Surrogate-model predictions

Task: estimate the estimated r2SCAN+rVV10 result for the nickel disilicide (111) (Fm-3m)/sodium nitrate (0001) (R-3c) interface (remark: this method failed a lab check: work of separation).
Answer: work of separation 1.14 J/m²